Machine-learning estimates, not calculations

| Crystal | Functional | Remark | Result |
|---|---|---|---|
| In(101) on YTaO4(−111) (M′-fergusonite structure) | ML-predicted r²SCAN+rVV10 | this method failed a lab check: a work of adhesion's change between two substrates | ideal work of separation (W_sep) 0.46 J m-2 |
| Fe2B(211) with a Cu(110) overlayer | ML-predicted r²SCAN+rVV10 | - | separation work 3.3 J m-2 |
| Tl2O(0001) with a Sm2O2S(0001) overlayer | ML-predicted r²SCAN+rVV10 | - | separation work 0.43 J m-2 |
| TaP(101) with a TiN(100) overlayer | ML-predicted r²SCAN+rVV10 | - | separation work 1.42 J m-2 |
| Hf2S(0001) with a Ga(100) overlayer | ML-predicted r²SCAN+rVV10 | - | separation work 3.35 J m-2 |
| P63/mmc Hf(0001) on P63/mmc ZrNi3(0001) | ML-predicted r²SCAN+rVV10 | - | separation work 4.41 J m-2 |
| MgSiN2(010) with an YAg(110) overlayer | ML-predicted r²SCAN+rVV10 | this method failed a lab check: work of separation | separation work 1.85 J m-2 |
| NbC(100) with a CuAu(101) overlayer | ML-predicted r²SCAN+rVV10 | - | separation work 2.05 J m-2 |
| MoC(11-20) with an YGe(111) overlayer | ML-predicted r²SCAN+rVV10 | - | separation work 2.97 J m-2 |
| Hf3Te2(001) with an Ir2Si(001) overlayer | ML-predicted r²SCAN+rVV10 | - | separation work 0.97 J m-2 |
| ScNiBi(110) with a Ti3Se4(10-10) overlayer | ML-predicted r²SCAN+rVV10 | this method failed a lab check: work of separation | separation work 1.2 J m-2 |
| Co2B(101) with a ZrRh3(110) overlayer | ML-predicted r²SCAN+rVV10 | - | separation work 4.64 J m-2 |
| TiIr3(110) with a Cs(110) overlayer | ML-predicted r²SCAN+rVV10 | - | separation work 1.15 J m-2 |
| ZnO(0001)A with a CuScO2(10-10) overlayer | ML-predicted r²SCAN+rVV10 | - | separation work 1.73 J m-2 |
| In(101) coating on rock salt-type KBr(001) | ML-predicted r²SCAN+rVV10 | this method failed a lab check: a work of adhesion's change between two substrates | ideal work of separation (W_sep) 0.26 J m-2 |
| TbMg(100) with a Ni3Sn4(100) overlayer | ML-predicted r²SCAN+rVV10 | - | separation work 3.22 J m-2 |